Machine-learning estimates, not calculations

| Compound | Method | Remark | Work of separation W_sep [J m⁻²] |
|---|---|---|---|
| Al3Sc(111)/TaC(001) (rock salt structure) interface | surrogate r²SCAN+rVV10 | this method has passed no lab check, and failed one on pairs that react | 1.94 |
| Pm-3m KHgF3(110) on F-43m SiC(110) | surrogate r²SCAN+rVV10 | - | 3.84 |
| Fm-3m NdSe(100) deposited on P6/mmm LaCu2(10-11) | surrogate r²SCAN+rVV10 | - | 1.33 |
| Pnnm PtO2(110) deposited on P4_2/mnm SnO2(101) | surrogate r²SCAN+rVV10 | - | 1.9 |
| P-3m1 ZrTe2(0001) deposited on Pm-3m CoAl(111) | surrogate r²SCAN+rVV10 | - | 2.39 |
| Be(0001)/CoO-terminated PtCoO2(01−11) (delafossite structure) interface | surrogate r²SCAN+rVV10 | this method has passed no lab check, and failed one on pairs that react | 2.53 |
| Cmcm Gd3NbO7(010) deposited on F-43m ZnS(100) | surrogate r²SCAN+rVV10 | - | 1.02 |
| P-3m1 Ti2O(10-10) deposited on Fm-3m Ir(111) | surrogate r²SCAN+rVV10 | - | 6.23 |
| Pm-3m SrHg(110) deposited on P6_3/mmc CuScO2(11-22) | surrogate r²SCAN+rVV10 | this method failed a lab check: work of separation | 1.93 |
| P4/mmm CoPt(001) deposited on P2_1/c HfO2(10-1) | surrogate r²SCAN+rVV10 | this method failed a lab check: work of separation | 1.69 |
| Zn(0001)/Al2O3(11−20) (corundum structure) interface | surrogate r²SCAN+rVV10 | this method failed a lab check: a work of adhesion's change between two substrates | 0.67 |
| P63/mmc V2GaC(10-10) on Fm-3m GdSb(100) | surrogate r²SCAN+rVV10 | - | 1.66 |
| I4/mmm Mn3Ga(001) deposited on Pm-3m AuZn(100) | surrogate r²SCAN+rVV10 | - | 2.96 |
| Cmcm Zr3AlN(001) deposited on Im-3m Na(111) | surrogate r²SCAN+rVV10 | - | 1.13 |
| Fm-3m ScS(100) deposited on Pm-3n V3Sn(100) | surrogate r²SCAN+rVV10 | - | 1.74 |
| P6_222 NbGe2(10-11) deposited on P-3m1 La2O2Se(0001) | surrogate r²SCAN+rVV10 | this method failed a lab check: work of separation | 1.11 |
| Im-3m Cr(111) on P42/mnm MoO2(101) | surrogate r²SCAN+rVV10 | - | 3.23 |
| Pm-3n Nb3Au(110) deposited on P-62m Pd2Si(10-10) | surrogate r²SCAN+rVV10 | - | 4.15 |
| Nb(110) on LiGaO2(010) (β-NaFeO2 structure) | surrogate r²SCAN+rVV10 | this method failed a lab check: a work of adhesion's change between two substrates | 2.47 |
| Fd-3m YIr2(111) deposited on Pm-3m MgAg(100) | surrogate r²SCAN+rVV10 | - | 2.77 |
| Cmcm NiB(110) on P6/mmm YSi2(10-11) | surrogate r²SCAN+rVV10 | - | 3.05 |
| P-62m Pd2Si(11-21) deposited on P-6m2 LiPd(0001) | surrogate r²SCAN+rVV10 | - | 2.89 |
| I4/mcm Zr2Ni(101) deposited on P4_2/mnm RuO2(110) | surrogate r²SCAN+rVV10 | - | 5.72 |
| P2_13 CoSi(111) deposited on P-3m1 Ta2C(01-11) | surrogate r²SCAN+rVV10 | - | 4.25 |
| Fm-3m Ir2P(111) deposited on Fm-3m Cu(100) | surrogate r²SCAN+rVV10 | - | 3.16 |
| R-3m Bi2Te3(0001) deposited on P-3m1 ZrS2(0001) | surrogate r²SCAN+rVV10 | - | 0.26 |
| Pm-3m NbIr3(100) deposited on Fd-3m ZrW2(100) | surrogate r²SCAN+rVV10 | - | 6.34 |
| Pt3Sn(111) on ZrO2(210) (polar orthorhombic hafnia structure) | surrogate r²SCAN+rVV10 | this method failed a lab check: a work of adhesion's change between two substrates | 1.21 |
| Im-3m Ra(110) deposited on P-1 HfZrO4(001) [baddeleyite (001)] | surrogate r²SCAN+rVV10 | this method failed a lab check: work of separation | 0.92 |
| Fd-3m LaPt2(111) deposited on R-3m RbHoSe2(10-14) | surrogate r²SCAN+rVV10 | this method failed a lab check: work of separation | 1.25 |
| P6_3/mmc Sr(10-10) deposited on P2_1/m TaSe3(10-2) | surrogate r²SCAN+rVV10 | - | 2.03 |
| Cmc2_1 MoP2(010) deposited on R-3m NaLuS2(0001) | surrogate r²SCAN+rVV10 | this method failed a lab check: work of separation | 0.39 |